Neural-network predictions for known or invented materials (not calculations)

crystal	symmetry	case	method	remark	result
I41/amd Zr9S2(110) on I41/amd BaCu2O2(112)	-	-	ML-r2SCAN+rVV10	this method failed a lab check	work of separation 3.17 J/m²
YSi2(010) surface	Cmcm	-	ML-DFT (PBEsol)	-	work function 4.70 eV
SnSr2O4	Cmce	Cl-for-O substitution, defect formation energy minimized over growth conditions	ML-r2SCAN with HSE06 band edges	further charges may be stable	formation energy with Fermi level in mid gap 0.98 eV
Rh20Ga15Zn3Ta2	P4/nmm	-	ML-r2SCAN meta-GGA	-	plasma frequency 3.52 eV
W2Ni3Ti7O24	R-3	-	ML-r2SCANh	-	formation energy -2.64 eV per atom
ZnSr3Te4	P-43m	neutral Te-site vacancy, tellurium-rich environment	ML-r2SCAN+rVV10	-	formation energy 3.45 eV
CrY2Sr3O9	P-3m1	-	ML-r2SCAN meta-GGA	-	electronic permittivity 6.02
Hf4ThPb5O15	R3c	-	ML-HSE06 hybrid DFT	-	electronic permittivity 5.08
Zn2CdMgSe4	I-42m	Al-for-Zn substitution	ML-HSE06 hybrid DFT	further charges may be stable	transition level above valence band (+1/0) 2.44 eV
junction between InGaAs (In content 31.25%) and GaPSb (Sb content 56.25%), (001) orientation, at the in-plane lattice constant of GaAs0.375Sb0.625	-	-	ML-HSE06+SOC	this method failed a lab check	electron barrier from the first layer into the second 0.66 eV
amorphous SiLaOxNy (Si:La = 67:33, O:N = 62:38)	-	-	an ML model of a learned potential	-	density 4.18 g/cm³
In6NiSr(001) surface	P4/mmm	-	ML-r2SCAN+rVV10	-	work function 3.36 eV
amorphous SiO2–HfO2 dielectric stack incorporating a layer of Ti–W–O with cation fractions of 75% Ti and 25% W	-	-	ML-r2SCAN meta-GGA	a learned potential made the glass; this method failed a lab check; the HfO2 is largely crystalline	threshold shift -0.150 V
Pd(111) deposited on GaPO4(01−12)	-	-	ML-r2SCAN+rVV10 with HSE06 band edges	-	electron barrier 2.86 eV
IrVLa4Te6	P6_3mc	-	ML-HSE06 hybrid DFT	-	predicted band gap 0.76 eV
In4AsTe3	Pm-3m	-	ML-r2SCAN meta-GGA	-	plasma frequency 6.14 eV